Surrogate-model predictions:

formula & functional & remark & result \\
\hline
SrZrO$_{3}$–Sr$_{0.5}$Ca$_{0.5}$Zr$_{0.75}$Ti$_{0.25}$O$_{3}$ heterointerface on GdScO$_{3}$(001) & an ML model of a dielectric-dependent hybrid with spin–orbit coupling & this method failed a lab check & conduction band offset E$_{c}$(Sr$_{0.5}$Ca$_{0.5}$Zr$_{0.75}$Ti$_{0.25}$O$_{3}$) − E$_{c}$(SrZrO$_{3}$) -0.88 eV \\
β-In$_{0.5}$Al$_{1.5}$O$_{3}$–β-AlGaO$_{3}$ heterointerface on β-In$_{0.25}$Ga$_{1.75}$O$_{3}$(010) & an ML model of a dielectric-dependent hybrid with spin–orbit coupling & this method failed a lab check & conduction band offset E$_{c}$(β-AlGaO$_{3}$) − E$_{c}$(β-Al$_{1.5}$In$_{0.5}$O$_{3}$) 0.19 eV \\
PbTiO3/BiScO3 on PbHfO3(001) & an ML model of a dielectric-dependent hybrid with spin–orbit coupling & this method failed a lab check & conduction band offset E$_{c}$(BiScO$_{3}$) − E$_{c}$(PbTiO$_{3}$) 0.81 eV \\
PbTi$_{0.75}$Hf$_{0.25}$O$_{3}$–SrTi$_{0.75}$Hf$_{0.25}$O$_{3}$ heterointerface on PbHf$_{0.25}$Ti$_{0.75}$O$_{3}$(001) & an ML model of a dielectric-dependent hybrid with spin–orbit coupling & this method failed a lab check & conduction band offset E$_{c}$(SrHf$_{0.25}$Ti$_{0.75}$O$_{3}$) − E$_{c}$(PbHf$_{0.25}$Ti$_{0.75}$O$_{3}$) 0.18 eV \\
LaAlO$_{3}$–BaTiO$_{3}$ heterointerface on CaTiO$_{3}$(001) & an ML model of a dielectric-dependent hybrid with spin–orbit coupling & this method failed a lab check & conduction band offset E$_{c}$(BaTiO$_{3}$) − E$_{c}$(LaAlO$_{3}$) -2.11 eV \\
BaSnO$_{3}$–KNb$_{0.75}$Ta$_{0.25}$O$_{3}$ heterointerface on SrTiO$_{3}$(001) & an ML model of a dielectric-dependent hybrid with spin–orbit coupling & this method failed a lab check & conduction band offset E$_{c}$(KTa$_{0.25}$Nb$_{0.75}$O$_{3}$) − E$_{c}$(BaSnO$_{3}$) -0.32 eV \\
YGa0.75Sc0.25O3/LaAl0.75Ga0.25O3 on YGa0.75Sc0.25O3(001) & an ML model of a dielectric-dependent hybrid with spin–orbit coupling & this method failed a lab check & conduction band offset E$_{c}$(LaAl$_{0.75}$Ga$_{0.25}$O$_{3}$) − E$_{c}$(YGa$_{0.75}$Sc$_{0.25}$O$_{3}$) -0.69 eV \\
Ba$_{0.5}$Ca$_{0.5}$Zr$_{0.5}$Hf$_{0.5}$O$_{3}$–SrSnO$_{3}$ heterointerface on BaGeO$_{3}$(001) & an ML model of a dielectric-dependent hybrid with spin–orbit coupling & this method failed a lab check & conduction band offset E$_{c}$(SrSnO$_{3}$) − E$_{c}$(Ba$_{0.5}$Ca$_{0.5}$Zr$_{0.5}$Hf$_{0.5}$O$_{3}$) -1.33 eV \\
β-Ga$_{1.5}$In$_{0.5}$O$_{3}$–β-Al$_{1.25}$In$_{0.25}$Ga$_{0.5}$O$_{3}$ heterointerface on β-Al$_{0.25}$Ga$_{1.75}$O$_{3}$(001) & an ML model of a dielectric-dependent hybrid with spin–orbit coupling & this method failed a lab check & conduction band offset E$_{c}$(β-Al$_{1.25}$In$_{0.25}$Ga$_{0.5}$O$_{3}$) − E$_{c}$(β-In$_{0.5}$Ga$_{1.5}$O$_{3}$) 1.02 eV \\
LaxBi1−xScO3 (x = 0.5)/lead titanate interface on BiAl0.75Lu0.25O3(001) & an ML model of a dielectric-dependent hybrid with spin–orbit coupling & this method failed a lab check & conduction band offset E$_{c}$(PbTiO$_{3}$) − E$_{c}$(La$_{0.5}$Bi$_{0.5}$ScO$_{3}$) -1.16 eV \\
β-In$_{0.5}$Al$_{1.5}$O$_{3}$–β-In$_{0.25}$Al$_{0.75}$GaO$_{3}$ heterointerface on β-Ga$_{2}$O$_{3}$($\bar{2}$01) & an ML model of a dielectric-dependent hybrid with spin–orbit coupling & this method failed a lab check & conduction band offset E$_{c}$(β-Al$_{0.75}$In$_{0.25}$GaO$_{3}$) − E$_{c}$(β-Al$_{1.5}$In$_{0.5}$O$_{3}$) -0.49 eV \\
Ag$_{0.5}$K$_{0.5}$NbO$_{3}$–Sr$_{0.5}$Pb$_{0.5}$Sn$_{0.75}$Ge$_{0.25}$O$_{3}$ heterointerface on NaNbO$_{3}$(001) & an ML model of a dielectric-dependent hybrid with spin–orbit coupling & this method failed a lab check & conduction band offset E$_{c}$(Sr$_{0.5}$Pb$_{0.5}$Sn$_{0.75}$Ge$_{0.25}$O$_{3}$) − E$_{c}$(K$_{0.5}$Ag$_{0.5}$NbO$_{3}$) 0.68 eV \\
Ag$_{0.5}$K$_{0.5}$NbO$_{3}$–AgNbO$_{3}$ heterointerface on GdScO$_{3}$(001) & an ML model of a dielectric-dependent hybrid with spin–orbit coupling & this method failed a lab check & conduction band offset E$_{c}$(AgNbO$_{3}$) − E$_{c}$(K$_{0.5}$Ag$_{0.5}$NbO$_{3}$) -0.04 eV \\
PbTiO$_{3}$–LaLuO$_{3}$ heterointerface on CaHfO$_{3}$(001) & an ML model of a dielectric-dependent hybrid with spin–orbit coupling & this method failed a lab check & conduction band offset E$_{c}$(LaLuO$_{3}$) − E$_{c}$(PbTiO$_{3}$) 3.65 eV \\
PbTiO3/Ba0.5Sr0.5Hf0.25Ti0.75O3 on SrTiO3(001) & an ML model of a dielectric-dependent hybrid with spin–orbit coupling & this method failed a lab check & conduction band offset E$_{c}$(Ba$_{0.5}$Sr$_{0.5}$Hf$_{0.25}$Ti$_{0.75}$O$_{3}$) − E$_{c}$(PbTiO$_{3}$) 0.06 eV \\
Na$_{0.5}$K$_{0.5}$TaO$_{3}$–SrGe$_{0.25}$Ti$_{0.75}$O$_{3}$ heterointerface on Ba$_{0.5}$Pb$_{0.5}$TiO$_{3}$(001) & an ML model of a dielectric-dependent hybrid with spin–orbit coupling & this method failed a lab check & conduction band offset E$_{c}$(SrTi$_{0.75}$Ge$_{0.25}$O$_{3}$) − E$_{c}$(K$_{0.5}$Na$_{0.5}$TaO$_{3}$) 0.00 eV \\
β-AlGaO$_{3}$–β-In$_{0.25}$Al$_{0.75}$GaO$_{3}$ heterointerface on β-Al$_{0.25}$Ga$_{1.75}$O$_{3}$($\bar{2}$01) & an ML model of a dielectric-dependent hybrid with spin–orbit coupling & this method failed a lab check & conduction band offset E$_{c}$(β-Al$_{0.75}$In$_{0.25}$GaO$_{3}$) − E$_{c}$(β-AlGaO$_{3}$) -0.33 eV \\
PbHfO$_{3}$–SrSn$_{0.75}$Hf$_{0.25}$O$_{3}$ heterointerface on LaAl$_{0.5}$Y$_{0.5}$O$_{3}$(001) & an ML model of a dielectric-dependent hybrid with spin–orbit coupling & this method failed a lab check & conduction band offset E$_{c}$(SrHf$_{0.25}$Sn$_{0.75}$O$_{3}$) − E$_{c}$(PbHfO$_{3}$) 0.72 eV \\
β-Al$_{1.25}$In$_{0.25}$Ga$_{0.5}$O$_{3}$–β-In$_{0.25}$Al$_{0.75}$GaO$_{3}$ heterointerface on β-In$_{0.25}$Ga$_{1.75}$O$_{3}$(010) & an ML model of a dielectric-dependent hybrid with spin–orbit coupling & this method failed a lab check & conduction band offset E$_{c}$(β-Al$_{0.75}$In$_{0.25}$GaO$_{3}$) − E$_{c}$(β-Al$_{1.25}$In$_{0.25}$Ga$_{0.5}$O$_{3}$) -0.22 eV \\
β-Ga$_{1.5}$Al$_{0.5}$O$_{3}$–β-AlGa$_{0.5}$In$_{0.5}$O$_{3}$ heterointerface on β-AlIn$_{0.25}$Ga$_{0.75}$O$_{3}$(010) & an ML model of a dielectric-dependent hybrid with spin–orbit coupling & this method failed a lab check & conduction band offset E$_{c}$(β-AlIn$_{0.5}$Ga$_{0.5}$O$_{3}$) − E$_{c}$(β-Al$_{0.5}$Ga$_{1.5}$O$_{3}$) -0.48 eV \\
LaLu$_{0.5}$Sc$_{0.5}$O$_{3}$–AgNbO$_{3}$ heterointerface on La$_{0.5}$Y$_{0.5}$ScO$_{3}$(001) & an ML model of a dielectric-dependent hybrid with spin–orbit coupling & this method failed a lab check & conduction band offset E$_{c}$(AgNbO$_{3}$) − E$_{c}$(LaSc$_{0.5}$Lu$_{0.5}$O$_{3}$) -3.57 eV \\
β-Ga$_{1.5}$In$_{0.5}$O$_{3}$–β-Al$_{0.25}$In$_{0.25}$Ga$_{1.5}$O$_{3}$ heterointerface on β-Al$_{1.25}$In$_{0.25}$Ga$_{0.5}$O$_{3}$(001) & an ML model of a dielectric-dependent hybrid with spin–orbit coupling & this method failed a lab check & conduction band offset E$_{c}$(β-Al$_{0.25}$In$_{0.25}$Ga$_{1.5}$O$_{3}$) − E$_{c}$(β-In$_{0.5}$Ga$_{1.5}$O$_{3}$) 0.37 eV \\
β-Al$_{1.25}$In$_{0.5}$Ga$_{0.25}$O$_{3}$–β-Ga$_{0.5}$Al$_{1.5}$O$_{3}$ heterointerface on β-Al$_{0.25}$In$_{0.5}$Ga$_{1.25}$O$_{3}$(010) & an ML model of a dielectric-dependent hybrid with spin–orbit coupling & this method failed a lab check & conduction band offset E$_{c}$(β-Al$_{1.5}$Ga$_{0.5}$O$_{3}$) − E$_{c}$(β-Al$_{1.25}$In$_{0.5}$Ga$_{0.25}$O$_{3}$) 0.85 eV \\
PbTiO$_{3}$–Pb$_{0.5}$Sr$_{0.5}$TiO$_{3}$ heterointerface on Ba$_{0.5}$Ca$_{0.5}$Zr$_{0.5}$Hf$_{0.5}$O$_{3}$(001) & an ML model of a dielectric-dependent hybrid with spin–orbit coupling & this method failed a lab check & conduction band offset E$_{c}$(Sr$_{0.5}$Pb$_{0.5}$TiO$_{3}$) − E$_{c}$(PbTiO$_{3}$) 0.15 eV \\